Estimates from a network trained on simulations for materials that may not exist (not simulated directly):

With ML-r²SCAN+rVV10, we obtain for TiGeSe₄ (Cmc2₁) a hole mass of 0.6 m_e. With ML-r²SCAN+U, we obtain for Ta₂Co₅As₂Cl₂O₁₄ (Iba2) a hole mass of 10 m_e. Calculations on SnGa₄S₇ (I4̄m2) with ML-r²SCAN yield a hole mass of 1.7 m_e. With ML-r²SCAN+rVV10, we obtain for BaBi2F12 (P1) a hole mass of 24 m_e.